# Approximate values from a learned model

[ML-r²SCAN+rVV10] amorphous Si67Y29B4 oxynitride with 49% N (remark: a learned potential made the glass): formation energy = -2.2 eV/atom
[ML-DFT-r2SCAN] (0001) Ba2Hg7 surface (No. 164): work function = 3.6 eV
[ML-DFT-r2SCAN] (116) Be2NiO3 surface (No. 131): ionization energy = 5.2 eV
[ML-r²SCAN+rVV10] P63/mcm Hf5Ge3(10-10) on P63/mmc Ru(10-10), fit 2 (remark: this method failed a lab check): work of separation = 5.3 J/m²
[ML-DFT-r2SCAN] ZrMn4CO4 (No. 221): predicted band gap = 0.0 eV
[ML-DFT-r2SCAN] SrVO3 on Cd2SeTe(001): interface energy = 0.0 J/m²
[ML-DFT-r2SCAN] Ca2LaGaO (P4/mmm): shear modulus = 46 GPa
[ML-DFT-r2SCAN] Sr3YN3 (No. 176) (remark: without LO-TO splitting): highest zone-center phonon frequency = 519 cm-1
[ML-r²SCAN+rVV10 with HSE06 band edges] NbSi2 (10-10)/BiSe2 (10-1) Schottky contact (remark: this method failed a lab check): electron barrier = 0.4 eV
[ML-DFT-r2SCAN] Ni18Sn4Te6PbSe4 (No. 91): formation energy = -0.2 eV/atom
[ML-DFT-r2SCAN] CoAuS2 (No. 166): electronic permittivity = 14
[ML-r²SCAN+U] Ca5Zr3Co2O15 (No. 12): bulk modulus = 167 GPa